Within ML-r2SCAN meta-GGA, Bi$_{3}$PbBa$_{4}$O$_{12}$ [No. 148] is found to have a formation energy of -1.97 eV per atom. the Ir$_{6}$Fe$_{5}$Zn$_{5}$Al$_{6}$Nb$_{2}$ (001) surface [No. 63] was studied in an ML model of the study of adsorption in HSE06+D4 (starting from r²SCAN's structures), where its N adsorption energy (HSE06+D4) equals -0.74 eV. Ti and Ni on each other's sites in Ti2NiBe [Pmmn] (charge: 0) was studied in ML-r2SCAN meta-GGA, where its formation energy of a pair of neighbouring anti-site defects equals 1.33 eV. Within ML-r²SCAN with HSE06 band edges, Mg vacancy in Mg5CdS6 [C2/m] (in the growth that favours it most) (remark: further charges may be stable) is found to have a defect formation enthalpy with the Fermi energy at midgap of 0.40 eV.